# Machine-learning estimates for known or invented materials (not simulated directly)

We ran ML-r²SCAN on the orthorhombic TaVN2(001) surface (Pmmn) and found that its E_surf is 2.43 J/m^2.
When P6/mmm TaB2(10-11) on R3m InSe(0001) is calculated with ML-r2SCAN+rVV10 with HSE06 band edges (remark: this method failed a lab check), the n-type Schottky barrier is -0.22 eV.
When BiLuO3/LaAl0.5Sc0.5O3 on SrTiO3(001) is calculated with an ML model of a dielectric-dependent hybrid + spin-orbit coupling (remark: this method failed a lab check), the conduction-band offset (LaAl0.5Sc0.5O3 minus BiLuO3) is 1.61 eV.
We ran ML-r2SCAN+rVV10 on triclinic Ta2SeO6 (P1) and found that its formation energy is -2.46 eV atom⁻¹.
We ran ML-r2SCAN with HSE06 band edges on Ga_Si in trigonal Ge3SiO8 (P3221) (in the growth limit that most favours this defect) (remark: further charges may be stable) and found that its defect formation energy with EF halfway between the VBM and CBM is 1.34 eV.
We ran ML-r2SCAN+rVV10 on amorphous Zn–K–Si–O (19.4 at.% Zn, 15.2 at.% K, 12.8 at.% Si and 52.6 at.% O) (remark: a learned potential made the glass) and found that its Young's modulus (Y) is 46.5 GPa.
We ran ML-r2SCAN+rVV10 on Pd(111) deposited on Mg-terminated KMgF3(001) (cubic perovskite structure) (remark: this method failed a lab check) and found that its work of separation (WoS) is 0.63 J/m^2.
When Ba3CaRhO6 (R-3c) (at 300 K) is calculated with ML-r²SCAN, the lattice contribution to thermal conductivity in the isotopically pure limit is 4.4 W/m·K.
We ran ML-r²SCAN on rhombohedral Ti4Mn3Pd (R-3m) and found that its estimated energy gap is 0.00 eV.
We ran an ML model of a dielectric-dependent hybrid + spin-orbit coupling on a SrSnO3/La0.5Bi0.5LuO3 heterostructure (substrate: AgSbO3(001)) (remark: this method failed a lab check) and found that its conduction-band offset (La0.5Bi0.5LuO3 minus SrSnO3) is 1.09 eV.
When monoclinic BiCuMgS3 (P21/m) (for T = 300 K) is calculated with ML-r2SCAN+rVV10, the lattice contribution to thermal conductivity in the isotopically pure limit is 1.50 W/m·K.
We ran ML-r2SCAN+U on monoclinic V(SeO3)2 (P21/c) and found that its hole effective mass is 4.4 m0.